Estimated by a model fitted to DFT

ML-predicted r2SCAN run on ZnTe (space group F-43m), As_Te–V_Te complex carrying total charge 0, zinc-blende finished: energy barrier for diffusion (excluding formation) = 1.73 eV
surrogate HSE06 run on fluorite CaF2, Sb substituting Ca and migrating via a Ca vacancy with charge +1 finished: hopping barrier for long-range diffusion = 2.69 eV
ML-r2SCAN run on Cu (space group Fm-3m), Ba migration by the vacancy mechanism, fcc, on Cu's site, paired with a vacancy of Cu finished: rate-limiting migration barrier = 1.38 eV
ML-estimated r2SCAN run on ZnO (space group P63mc), Ti hopping via vacancies, wurtzite, on Zn's site, paired with a vacancy of Zn, charge 0 finished: long-range migration barrier = 1.45 eV
ML-estimated r2SCAN run on C, Zn(i) in the +2 charge state, diamond-cubic finished: rate-limiting migration barrier = 1.23 eV
estimated r2SCAN run on GaN (space group P63mc), Br migration by the interstitial mechanism, wurtzite, charge +3 finished: energy barrier for diffusion (excluding formation) = 1.42 eV
ML-predicted HSE06 run on 4H-SiC, +1 state of K(C) diffusing via V(C) finished: rate-limiting migration barrier = 4.74 eV
surrogate r2SCAN run on BN, Co on interstitial sites [+1], hexagonal finished: migration barrier = 0.19 eV
ML-estimated r2SCAN run on AlAs, Si_int in the -2 charge state, zinc-blende finished: migration energy = 1 eV
ML-HSE06 run on wurtzite BeO, interstitially diffusing W, q = +2 finished: migration energy = 2.28 eV
surrogate HSE06 run on Y3Al5O12 (space group Ia-3d), interstitial Mo atoms with charge +2, garnet finished: hopping barrier for long-range diffusion = 1.25 eV
ML-estimated r2SCAN run on rutile TiO2, -6 state of the Be_Ti-V_Ti pair finished: activation energy for migration = 1.34 eV
estimated HSE06 run on HfO2, vacancy-mediated N_O (V_O partner) [0], polar orthorhombic finished: migration barrier = 2.12 eV
ML-r2SCAN run on GeO2, Y interstitial in charge state +3, rutile finished: rate-limiting migration barrier = 0.87 eV
ML-predicted r2SCAN run on ZrO2, As on interstitial sites in charge state +1, monoclinic finished: rate-limiting migration barrier = 2.68 eV
ML-estimated r2SCAN run on Si (space group Fd-3m), +1 state of the Na_Si-V_Si pair, diamond-cubic finished: migration barrier = 2.02 eV
estimated r2SCAN run on wurtzite AlN, Fe interstitial [+3] finished: rate-limiting migration barrier = 2.08 eV
ML-estimated r2SCAN run on TiSi2 (space group Fddd), Mo_Si–V_Si complex, C54 finished: activation energy for migration = 1.75 eV
surrogate HSE06 run on rock-salt MgO, diffusing Ni interstitials [+1] finished: long-range migration barrier = 0.29 eV
surrogate r2SCAN run on Ta (space group Im-3m), substitutional Sc on the Ta sublattice diffusing with a Ta vacancy, bcc finished: kinetic barrier to long-range diffusion = 0.84 eV
ML-estimated HSE06 run on LiTaO3, As_O + V_O complex in charge state +1, rhombohedral finished: energy barrier for diffusion (excluding formation) = 2.42 eV
surrogate HSE06 run on WSe2, S interstitial, q = +2, bulk 2H finished: migration barrier = 1.23 eV
estimated r2SCAN run on ZrN (space group Fm-3m), B migration by the interstitial mechanism, rock-salt finished: long-range migration barrier = 1.72 eV
ML-r2SCAN run on La2O3 (space group P-3m1), S migration by the interstitial mechanism, hexagonal, charge 0 finished: migration barrier = 0.88 eV
surrogate r2SCAN run on zinc-blende ZnS, N_S bound to a nearest-neighbour S vacancy [+3] finished: long-range migration barrier = 1.76 eV
ML-predicted HSE06 run on Al2O3 (space group C2/m), As in interstitial configuration [+3], θ-phase finished: diffusion barrier = 1.1 eV
ML-r2SCAN run on Sc2O3, Cu on interstitial sites carrying total charge +2, bixbyite finished: diffusion barrier = 1.05 eV
ML-predicted r2SCAN run on GaAs, interstitial Lu atom in the +3 charge state, zinc-blende finished: migration barrier = 1.6 eV
surrogate r2SCAN run on InGaZnO4 (space group P2/m), P interstitial carrying total charge +3, ordered crystalline finished: migration barrier = 1.69 eV
estimated r2SCAN run on Pt (space group Fm-3m), N migration by the vacancy mechanism, fcc, on Pt's site, paired with a vacancy of Pt finished: rate-limiting migration barrier = 0.82 eV
estimated HSE06 run on CdTe (space group F-43m), interstitial Pt diffusion, zinc-blende, charge 0 finished: migration barrier = 0.69 eV
ML-r2SCAN run on zinc-blende ZnSe, Zn-site Cu with an adjacent Zn vacancy with charge -2 finished: migration enthalpy = 1.27 eV